All results below come from a machine-learned surrogate that estimates what the named method would give; none is a calculation or measurement. Some random noise has been added.

Next is substitutional La next to an Ag interstitial defect in germanium (Ge), where ML-predicted HSE puts the E_b (> 0 is attractive) for neutral pair from neutral constituents at 2.1 eV.
Here the pairing energy (energy released on pairing) for neutral defects for the (Au_Si + In_Si) complex in zincblende SiGe (atomically ordered alloy) is given by ML-predicted HSE as 0.4 eV.
The predicted cluster binding energy (isolated neutral vacancy and dopants minus the neutral cluster) for a complex of one vacancy and two Te and two Ga on adjoining lattice sites in diamond-cubic Ge (Fd-3m), using ML-predicted HSE, is 5.72 eV.
For the interfacial segregation energy (energy at the preferred interface site, taking the semiconductor interior as zero) for the Ga_Si substitutional defect at the Ta5Si3 (relaxed from COD 1528331)/Si (111) interface (remark: an idealized interface), the ML-predicted r²SCAN value is about -0.7 eV.
Method: ML-predicted HSE; property: E_bind (neutral pair from neutral constituents, positive means attraction); structure: the Pt_Si–V_Si pair in zinc-blende SiGe (atomically ordered alloy); value: 2.26 eV.
Next is the defect in diamond-cubic Ge (Fd-3m) made by adding one Pd atom in an interstitial position to the dopant-decorated vacancy P4V, where ML-predicted HSE puts the interstitial trapping energy (energy before capture minus energy after, neutral charge states throughout) at about 2.9 eV.
Within ML-predicted r²SCAN, the minimum segregation energy (interface minus semiconductor interior, at the most favourable site) for Sn at a site normally held by Si at the interface of Fe3Si (D03) on SiGe (110) (remark: an idealized interface) comes to about -0.62 eV.
The ML-predicted r²SCAN prediction for the solute segregation energy (energy with the dopant at its preferred interface site less that with it in the semiconductor) of Os on Si (111) with interstitial Ti at the interface (remark: an idealized interface) is -2.4 eV.
Turning to Cu at an interstitial site placed at the amorphous SrO-on-SiGe (100) interface (remark: an idealized interface; a learned potential made the glass), the ML-predicted r²SCAN dopant segregation energy amounts to about -0.49 eV.
With ML-predicted HSE, the binding energy (> 0 is attractive) for neutral defects for substitutional B next to an interstitial W atom (B_Si–Wᵢ) in diamond cubic Si is 1.39 eV.
What does ML-predicted r²SCAN give for the segregation energy per dopant atom of an interstitial Pd atom at the Ge (100) face beneath a layer of Hf (remark: an idealized interface)? -2.6 eV.
